# Predictions of a model fitted to DFT for known or invented materials (not calculations)

Task: estimate the ML-r2SCAN+rVV10 result for a-In₀.₆₉Al₀.₁₉Ge₀.₁₂O₁.₅₆ (remark: a learned potential made the glass).
Answer: formation energy per atom -2.0 eV atom⁻¹